{"formula": "Bi4CoNiW2", "sg": "P-3m1, #164", "xc": "ML-r2SCAN", "G-modulus [GPa]": 23.5}
{"formula": "B2Be4Mg2O9(211) surface", "sg": "P-1, #2", "case": "from the bulk band edges", "xc": "ML-r2SCAN", "valence band maximum below the vacuum level [eV]": 7.10}
{"formula": "BaAg3O4", "sg": "Pm-3n", "xc": "ML-r2SCAN", "G-modulus [GPa]": 33.0}
{"formula": "As2Be", "sg": "P21/c, #14", "xc": "ML-r2SCAN and r2SCAN+rVV10", "εs": 10.5}
{"formula": "Al2GeO6Sr", "sg": "C2/c, #15", "xc": "ML-r2SCAN", "formation enthalpy [eV/atom]": -2.87}
{"formula": "ZrZn3", "sg": "Pmmn", "case": "(001) surface", "xc": "ML-PBEsol", "surface energy per unit area [J/m^2]": 1.54}
{"formula": "CrRh5(001) surface", "sg": "P2/m, #10", "xc": "ML-r2SCAN+rVV10", "surface energy per unit area [J/m^2]": 2.60}
{"formula": "Al3La3Mn2", "sg": "C2/m, #12", "case": "neutral manganese vacancy defect, Mn-rich conditions", "xc": "ML-r2SCAN", "E_form [eV]": 0.81}
{"formula": "La6GaSb2", "sg": "P-62m", "case": "(10-10) surface", "xc": "ML-r2SCAN+rVV10", "surface energy per unit area [J/m^2]": 0.90}
{"formula": "CuF7P(112) surface", "sg": "Imma, #74", "xc": "ML-r2SCAN", "surface energy per unit area [J/m^2]": 0.15}
{"formula": "BaGeNaSe5Sr4", "sg": "P1, #1", "xc": "ML-r2SCAN", "electron effective mass [m₀]": 0.73}
{"formula": "ordered BeTe0.75Se0.25", "sg": "P-4m2, #115", "case": "selenium on the tellurium site, growth conditions giving the lowest defect formation energy", "xc": "ML-r2SCAN with HSE06 band edges", "remark": "further charges may be stable", "energy of defect formation with the Fermi level at the gap centre [eV]": 0.04}